Properties predicted by machine learning for materials that may not exist (not simulated directly).

TlO in R-3 | ML-DFT (r2SCAN) | universal anisotropy index 1.32
Pt8AgSr3Ba4 in Imm2 | ML-DFT (r2SCAN) | interband ε2 (1.25 eV) 16.4
In7Ba3Si2 in Cmmm | ML-DFT (r2SCAN) | daylight through a 10 nm film 23.9 %
Rb2ZnFeC6N6 in Fm-3m | ML-DFT (r2SCAN) | vibrational free energy (298 K) 58 meV/atom